Properties predicted by machine learning for real and hypothetical materials.

Fe2W3O12 [R-3] / ML-hybrid DFT (HSE06) / electronic permittivity: 3.37
KCaSbTe3 [P2_1/m] / ML-DFT (r2SCAN) / electronic permittivity by r2SCAN: 9.0
KNaCaLu4O8 [P2_1/m] / ML-r2SCAN and HSE06 / electronic permittivity: 3.33
Pt2HfO6 [Pnnm] / ML-r2SCANh / electronic permittivity: 6.71
Sr2(PO4)Cl [Pbcm] / ML-hybrid DFT (HSE06) / electronic permittivity: 2.75
TbWO4Br [P-1] / ML-hybrid DFT (HSE06) / electronic permittivity: 3.43
CaRh2O4 [Fd-3m] / ML-DFT (r2SCAN) / electronic permittivity: 6.18
Ga(C2N3)(CN2) [Pnma] / ML-DFT (r2SCAN) / electronic permittivity by r2SCAN: 3.40